Task: estimate the ML-r²SCAN result for amorphous SiO2/HfO2 with an oxide layer of 75% Te and 25% Ba (remark: a learned potential made the glass; this method failed a lab check; the HfO2 is largely crystalline).
Answer: V_th shift -0.987 V